Formula & Symmetry & Theory & Shear modulus [GPa] \\
\hline
Rb$_{2}$BaSnTe$_{4}$ & P2$_{1}$2$_{1}$2$_{1}$ & ML-r2SCAN+rVV10 & 8.7 \\
LiMg4ReZr18N24 & Immm & ML-r2SCAN meta-GGA & 163 \\